Estimates, from a fitted model

Columns: ML-estimated average atomic volume [Å³ per atom]; ML-estimated formation enthalpy [eV/atom]
Mg4.95Fe0.05Si16Pd10 = 16.0 -0.46
K6Fe2C4WO16 = 13.7 -1.94
Cr2Ba4H12O7F2 = 12.2 -1.73
KLiO5SbSm = 13.5 -2.54
RbAg2As3S6 = 24 -0.37
ErGe2Rh = 18.1 -0.84
YMnGeO5 = 12.0 -2.69
Sr3Ca5In2O11 = 14.3 -2.91
AlAsSe4 = 27 -0.46
K2TeS2O6 = 17.7 -1.63
MgGe (space group Fm-3m, cubic) = 20 -0.21
Ta2Zn6Si9Rh6 = 14.0 -0.54
BiRuYO4Cl = 15.3 -2.06
SnTiSm = 24 -0.64
CrK3Si3B3O4 = 16.8 -1.51
NiMn9Ca = 14.7 -0.06